Neural-network predictions for possibly hypothetical materials (not calculations):

We ran ML-r²SCAN on monoclinic O8 P2 Rb3 Sc1 (space group No. 11) (at 300 kelvin) and found that its lattice thermal conductivity without isotope scattering is 1.1 W/(m·K).
When F in an interstitial position in tetragonal ordered CdSn₀.₅Ge₀.₅P₂ (space group No. 82) (at the chemical potential limit most favorable to the defect) is calculated with ML-r²SCAN with HSE06 band edges (remark: further charges may be stable), the defect formation enthalpy with the Fermi energy at midgap is 1.2 eV.
When hexagonal Pd12 Si7 Sr2(213̄0) (space group No. 174) is calculated with ML-r²SCAN, the work function Φ is 3.9 eV.
When amorphous S-Sb-Ge-As (14 at.% Sb, 13 at.% Ge and 5 at.% As, balance S) is calculated with ML-r²SCAN+D3 (remark: a learned potential made the glass), the formation energy per atom is -0.2 eV/atom.
We ran ML-r²SCAN on trigonal Ca2 Ge7 Mg12 (space group No. 147) and found that its estimated energy gap is 0.2 eV.
We ran ML-r²SCAN on amorphous La59Sb36Ta5 oxynitride with 7% N (remark: a learned potential made the glass) and found that its estimated bandgap with tail states is 3.1 eV.
When a rhombohedral LaAlO₃(011̄2)/RuSe₂(100) heterostructure, fit 2 is calculated with ML-r²SCAN+rVV10 with HSE06 band edges, the valence band offset (LaAlO₃ relative to RuSe₂) is -0.8 eV.
When PdIn on ZnO(000-1) is calculated with ML-r²SCAN with HSE06 band edges (remark: this method failed a lab check), the Φ_Bn is 0.4 eV.
We ran ML-r²SCAN on La in dilute solid solution in body-centered cubic Pd and found that its heat of solution with respect to the pure elemental solute is -2.8 eV.
We ran ML-r²SCANh on tetragonal K1 O19 Rb7 Ta6 (space group No. 87) (remark: without LO-TO splitting) and found that its highest phonon wavenumber at q = 0 (without LO–TO splitting) is 932 1/cm.
We ran ML-HSE06 on antisite Sc on the Sr sublattice in orthorhombic S4 Sc2 Sr1 (space group No. 62) (remark: further charges may be stable) and found that its ε(0/+) − E_v is 2.0 eV.
When tetragonal Mn1 Ni1 O2 Te3 V6 (space group No. 123) is calculated with ML-r²SCAN+rVV10, the unscreened plasma frequency is 1.9 eV.